# Values estimated by a neural network for known or invented materials (not simulated directly)

When amorphous W41Fe35P16B8 oxide is calculated with ML-r²SCAN+rVV10 (remark: a learned potential made the glass), the formation energy per atom (E_form) is -2.27 eV atom⁻¹.
When Cd4In2O7 (P63/mmc, No. 194) is calculated with ML-TASK, the predicted band gap is 1.21 eV.